Surrogate-model predictions

Crystal & Space group & Case & Theory & E$_b$ for Fermi level in the middle of the gap (positive = bound) [eV] \\
\hline
bixbyite indium(III) oxide & Ia$\bar{3}$ & complex formed by a Cl interstitial and a native O interstitial & ML-HSE06 & 0.31 \\